Machine-learning estimates, not calculations

Within ML-HSE06, a complex of tungsten at a hafnium site and a Mn_i interstitial in monoclinic HfO2 (P21/c) (remark: shallow levels aren't counted) is found to have a thermodynamic charge transition level (+3/+2) from the valence band of 2.5 eV.

The nearest-neighbour pair of Ag substituting for Zr and the Ti_Zr substitutional defect in monoclinic ZrO2 (P21/c) was studied in estimated HSE06 (remark: shallow levels aren't counted), where its ε(-1/-2) − E_V equals 1.75 eV.

In on Al's site next to Mg on Al's site in alpha-Al2O3 was studied in ML-estimated HSE06 (remark: shallow levels aren't counted), where its transition level for 0/-1 relative to the VBM equals 0.83 eV.

A complex of In occupying one Ga site and Mo on the Ga sublattice at nearest-neighbour separation in beta-Ga2O3 (C2/m) was studied in surrogate HSE06 (remark: shallow levels aren't counted), where its transition level above valence band (+1/0) equals 3.14 eV.

Within ML-predicted HSE06, carbon substituting for nitrogen next to substitutional sodium on the aluminum sublattice in wurtzite AlN (remark: shallow levels aren't counted) is found to have a transition level above valence band (+2/-1) of 1.65 eV.

The N_O-C_i pair in α-quartz SiO2 was studied in estimated HSE06 (remark: shallow levels aren't counted), where its ε(-1/-3) referenced to the valence band edge equals 6.99 eV.

An extra Li atom between lattice sites paired with interstitial H at nearest-neighbour distance in c-Si was studied in ML-predicted HSE06 (remark: shallow levels aren't counted), where its ε(+2/0) referenced to the valence band edge equals 0.09 eV.

Selenium on the silicon site beside boron on the carbon site in 4H-SiC was studied in ML-estimated HSE06 (remark: shallow levels aren't counted), where its energy of the +1/0 transition above the valence band top equals 2.58 eV.

Within ML-predicted HSE06, the Te_O substitutional defect and Zn on the Hf sublattice on neighbouring sites in HfZrO4 (Pc) (an ordered alloy) (remark: shallow levels aren't counted) is found to have a location of ε(+2/0) above the valence band edge of 1.93 eV.

A single C interstitial next to the Sn-on-Ga substitution in wurtzite GaN was studied in surrogate HSE06 (remark: shallow levels aren't counted), where its +1/0 level relative to the VBM equals 2.33 eV.

Within estimated HSE06, silicon replacing an yttrium atom beside a S_O substitution in cubic Y2O3 (remark: shallow levels aren't counted) is found to have a -2/-3 charge-state transition energy above the VBM of 5.62 eV.

A complex of Hf on the Ge site and Sr in place of one Ge atom in quartz-type GeO2 was studied in ML-estimated HSE06 (remark: shallow levels aren't counted), where its +1/0 charge-state transition energy above the VBM equals 0.97 eV.

Within estimated HSE06, a single In atom replacing B and S occupying one N site on neighbouring sites in bulk hexagonal BN (remark: shallow levels aren't counted) is found to have a 0/-1 level relative to the VBM of 3.8 eV.

O substituting for C adjacent to Pt at a site normally held by C in diamond (C) was studied in ML-estimated HSE06 (remark: shallow levels aren't counted), where its -1/-2 charge-state transition energy above the VBM equals 4.25 eV.

Within surrogate HSE06, the K_Ca-N_F pair in fluorite CaF2 (remark: shallow levels aren't counted) is found to have a ε(+1/0) − E_V of 2.92 eV.